Calculated results with some random noise added

With approximate HSE06, we obtain for S on O's site next to Zr on Ga's site in β-Ga2O3 a binding energy of the neutral pair of -0.45 eV.
With approximate HSE06, we obtain for Ga substituting for Zr immediately neighbouring substitutional Si on the Zr site in monoclinic ZrO2 [P21/c] a 0/-1 thermodynamic level (from VBM) of 1.2 eV.
With approximate HSE06, we obtain for a nearest-neighbor pair of a C_O substitution and C replacing an O atom in Hf0.5Zr0.5O2 in hafnia's polar orthorhombic form, with Hf and Zr in alternate (001) planes (remark: the host may rearrange around C_O–C_O(+6); C_O–C_O(+6) may not be converged; a level of C_O–C_O may be missing) a binding energy (positive if they attract) (C_O(+3) + C_O(+3) → C_O–C_O(+6)) of 1.83 eV.
With approximate HSE06, we obtain for La on Al's site next to Zr on Al's site in α-Al2O3 [R-3c] a transition level above valence band (+2/+1) of 0.7 eV.
Calculations on Be on Al's site next to Sc on Al's site in wurtzite AlN [P63mc] with approximate HSE06 yield a binding energy for Be_Al(0) + Sc_Al(0) → Be_Al–Sc_Al(0) of 0.45 eV.
With approximate HSE06, we obtain for the +2 state of Ge_i in GaP (zinc-blende) a kinetic barrier to long-range diffusion (in all three dimensions) of 0.79 eV.
Calculations on an extra H atom between lattice sites next to an extra H atom between lattice sites in zinc-blende InP [F-43m] with approximate HSE06 yield a fixed-charge binding energy (q = 0) of 2.29 eV.
Calculations on a complex of Ca at a Hf site and interstitial Cu in monoclinic HfO2 [P21/c] with approximate HSE06 yield an energy of the +2/+1 transition above the valence band top of 0.56 eV.